# Values estimated by a neural network for real and hypothetical materials (not first-principles results)

crystal  symmetry  theory  remark  estimated energy gap [eV]
Ba2TeO5  Cmcm  ML-HSE06  -  4.0
Rb3IrF6  P21/c, monoclinic  ML-HSE06  -  4.7
Ba2CdAg2Te2S2  Pc, monoclinic  ML-HSE06  -  1.9
Pr4Co3O10  P21/c, monoclinic  ML-HSE06  4f levels left out  0.1
KSmTeSe  F-43m, cubic  ML-HSE06  4f levels left out  2.1
As2SSe2  P21/c, monoclinic  ML-HSE06  -  1.8
Cs4Tl2O  R-3m, rhombohedral  ML-HSE06  -  0.1
Zr2SiW2N8  I-4m2, tetragonal  an ML model of an optimally tuned hybrid with spin-orbit coupling  -  1.8
Pt2GaSe5F  Pmmn, orthorhombic  ML-HSE06  -  1.0
CrTi2S6  P-3m1, trigonal  ML-HSE06  -  0.0
Rb5K2Ag8V5O20  R3m, rhombohedral  ML-DD-r²SCANH with spin-orbit coupling  -  4.2
Cs4LiPb2BiO6  P21  ML-HSE06  -  3.1
Sr2ScBiO6  P21/c, monoclinic  ML-HSE06  -  3.7
GaRhO3  P2/c, monoclinic  ML-HSE06  -  3.1
Na2HgSn  Cmcm, orthorhombic  ML-HSE06  -  0.0
Tl4Ag3AuTi2S8  P222, orthorhombic  ML-G0W0 with spin-orbit coupling  -  2.1
Rb2LiInBi2  Ibam, orthorhombic  ML-HSE06  -  0.7
Cs2ZnSnS4  Fddd, orthorhombic  ML-HSE06  -  3.6
CoGe2S4  C2  ML-HSE06  -  2.0
PBr2Cl2  Immm, orthorhombic  ML-HSE06  -  3.0
AgCaI3  P21/m  ML-HSE06  -  3.8
Mg4AlN3  P63/mmc, hexagonal  ML-HSE06  -  0.3
YIn(BO3)2  I41cd, tetragonal  ML-HSE06  -  5.0
LiCa2F6  Pc, monoclinic  ML-HSE06  -  3.0